Output of a DFT surrogate for possibly hypothetical materials

Compound & System & Functional & Enthalpy of solution from the pure element [eV] \\
\hline
face-centered cubic Pt & dilute-limit Al incorporation & ML-DFT-r2SCAN & -2.96 \\